Estimates for ideal, clean interfaces

Compound  Functional  Remark  Result
hexagonal MgB2(10-11) deposited on cubic ZrB12(111)  ML-estimated r2SCAN+rVV10  -  separation work 3.51 J/m²
hexagonal BeO(10-10) deposited on rhombohedral TlBiTe2(01-12)  ML-estimated r2SCAN+rVV10  -  separation work 0.49 J/m²
Fm-3m YSe(100) on Pm-3m PaIr3(111)  ML-estimated r2SCAN+rVV10  -  separation work 2.53 J/m²
Pbcn W2C(101) on I41/amd TbPO4(100)  ML-estimated r2SCAN+rVV10  this method failed a lab check: work of separation  separation work 1.7 J/m²
hexagonal PtSb(10-11) deposited on body-centered cubic Li(110)  ML-estimated r2SCAN+rVV10  -  separation work 2.38 J/m²
monoclinic TaS3(10-2) deposited on monoclinic TiS3(001)  ML-estimated r2SCAN+rVV10  this method failed a lab check: work of separation  separation work 0.23 J/m²
tetragonal WSi2(101) deposited on tetragonal ZrSiSe(001)  ML-estimated r2SCAN+rVV10  -  separation work 0.48 J/m²
tetragonal Ta3B2(110) deposited on cubic PrH2(110)  ML-estimated r2SCAN+rVV10  -  separation work 2.55 J/m²
P6/mmm YB2(10-11) on Fm-3m Ca(110)  ML-estimated r2SCAN+rVV10  -  separation work 1.72 J/m²
orthorhombic ZrSi(001) deposited on rhombohedral PdCoO2(0001)  ML-estimated r2SCAN+rVV10  -  separation work 4.89 J/m²
MgCu2-type HfMo2(100) deposited on cubic Cu3Au(110)  ML-estimated r2SCAN+rVV10  -  separation work 3.83 J/m²
cubic LaB6(111) deposited on cubic LuMg(111)  ML-estimated r2SCAN+rVV10  -  separation work 2.03 J/m²
MgCu2-type ScNi2(111) deposited on tetragonal AlInAs2(001) [zincblende (100)]  ML-estimated r2SCAN+rVV10  this method failed a lab check: work of separation  separation work 2.28 J/m²
hexagonal MgTe(10-10) deposited on cubic PbSe(111)  ML-estimated r2SCAN+rVV10  -  separation work 0.66 J/m²
P6/mmm CoSn(10-10) on R-3m As(0001)  ML-estimated r2SCAN+rVV10  -  separation work 1.37 J/m²
Mn5Si3-type Ti5Si3(10-10) deposited on tetragonal AgYTe2(001)  ML-estimated r2SCAN+rVV10  this method failed a lab check: work of separation  separation work 1.65 J/m²
orthorhombic FeAl3Si2(100) deposited on orthorhombic CuSe2(101)  ML-estimated r2SCAN+rVV10  -  separation work 1.55 J/m²
pyrite CuS2(100) deposited on cubic Co2MnGa(110)  ML-estimated r2SCAN+rVV10  -  separation work 2.35 J/m²
orthorhombic YGe3(010) deposited on layered perovskite Ca3Ti2O7(100)  ML-estimated r2SCAN+rVV10  this method failed a lab check: work of separation  separation work 2.18 J/m²
Pm-3m PdCu3(110) on Pm-3n Nb3Ge(110)  ML-estimated r2SCAN+rVV10  -  separation work 4.4 J/m²
body-centered cubic Na(111) deposited on L12 PaIr3(110)  ML-estimated r2SCAN+rVV10  -  separation work 2.14 J/m²
P213 CoSi(100) on Pca21 PtGeSe(010)  ML-estimated r2SCAN+rVV10  this method failed a lab check: work of separation  separation work 1.76 J/m²
Pmn21 WTe2(001) on I41/amd TbAsO4(100)  ML-estimated r2SCAN+rVV10  this method failed a lab check: work of separation  separation work 0.31 J/m²
Mg-terminated KMgF3(001)–Ca(001) interface  ML-estimated r2SCAN+rVV10  this method failed a lab check: a work of adhesion's change between two substrates  ideal work of separation (W_sep) 0.42 J/m²